# ML estimates (not calculations)

When orthorhombic Ag2Pb3O8 (space group Amm2) is calculated with ML-r2SCAN+U, the shear modulus is 33 GPa.
When a Pt_O center in monoclinic NaPbB5O9 (space group P21/c) is calculated with ML-r2SCAN with HSE06 band edges (remark: further charges may be stable), the transition level above valence band (0/-1) is 3.3 eV.
We ran ML-r2SCAN+rVV10 with HSE06 band edges on HfB2(0001)/KMgH3(110) (remark: this method failed a lab check) and found that its electron barrier is 0.6 eV.
We ran an ML model of the study of a defect (r2SCAN+rVV10, against HSE06's band edges) on a Cl_S center in triclinic Li4Mg3Zn9In4S20 (space group P1) (remark: further charges may be stable) and found that its defect's formation energy in mid-gap, under the growth that favours it is 0.4 eV.
When a Li_Ca center in tetragonal Ca2OS (space group I-42d) is calculated with ML-hybrid DFT (HSE06) (remark: further charges may be stable), the transition level above valence band (+1/0) is 0.5 eV.
When rhombohedral TlMg2SbO6 (space group R3) is calculated with ML-DD-r2SCANH with spin-orbit coupling, the predicted band gap is 3.8 eV.
We ran ML-hybrid DFT (HSE06) on orthorhombic Ti2Ga5As (space group Pbam) and found that its predicted band gap is 0.0 eV.
We ran ML-r2SCAN+rVV10 on orthorhombic MgNi5As4 (space group Pmmn) and found that its formation energy is -0.3 eV/atom.
We ran ML-DFT (r2SCAN) on SmNiZn (space group P-62m) (remark: 4f levels left out) and found that its predicted band gap is 0.0 eV.
We ran ML-DFT (r2SCAN) on IrO2 on top of InP(001) and found that its interface energy is -2.1 J/m².
We ran ML-DFT (r2SCAN) on VPt on top of 4H-SiC(000-1) and found that its interface energy is 1.3 J/m².
We ran ML-r2SCAN+rVV10 on triclinic Al3Ga2Cu5Hg10S20 (space group P-1) and found that its mean lattice thermal conductivity with one isotope of each element at 300 K by the Boltzmann equation in r2SCAN is 0.5 W/(m K).
When orthorhombic ScTaNbO2N3 (space group Cmc21) is calculated with ML-DFT (r2SCAN), the mean electron effective mass is 0.9 m_e.
We ran ML-r2SCAN+rVV10 on orthorhombic Li2CdSnSe4 (space group Pmn21) and found that its mean electron effective mass is 0.25 m_e.
We ran ML-hybrid DFT (HSE06) on a Dy_Ba center in orthorhombic BaPt2O5 (space group Pnma) (remark: further charges may be stable; 4f levels left out) and found that its transition level above valence band (+1/0) is 1.9 eV.
When a V_N^0 center in tetragonal Li6MoN4 (space group P42/nmc) (under nitrogen-rich conditions) is calculated with ML-DFT (r2SCAN), the formation energy is 3.9 eV.
When MoP2(111)/B6P(01-12) is calculated with ML-r2SCAN+rVV10 with HSE06 band edges (remark: this method failed a lab check), the electron barrier is 1.2 eV.
When the (001) facet of triclinic CaFe2(P2O7)2 (space group P-1) (from the bulk band edges) is calculated with ML-hybrid DFT (HSE06), the ionization energy is 9.0 eV.
When a V_N^0 center in cubic YSc14Zn4N6 (space group Fm-3m) (under nitrogen-rich conditions) is calculated with ML-DFT (r2SCAN), the formation energy is 5.0 eV.
We ran ML-r2SCAN+rVV10 on Pd(111) on TaB(111) (CrB structure) (remark: this method failed a lab check) and found that its work of separation is 4.7 J/m².
We ran ML-r2SCAN+rVV10 with HSE06 band edges on TiSe(10-10)/InF3(01-12) (remark: this method failed a lab check) and found that its electron barrier is 0.2 eV.
We ran ML-DFT (r2SCAN) on the (122) facet of orthorhombic Sc3Nb2MoB4 (space group Amm2) and found that its adsorption energy of H by r2SCAN is -1.4 eV.
We ran ML-DFT (r2SCAN) on tetragonal CaTh(PO4)2 (space group I-4m2) and found that its shear modulus is 51 GPa.
We ran ML-DFT (r2SCAN) on ScSb7O19 (space group C2) and found that its shear modulus is 90 GPa.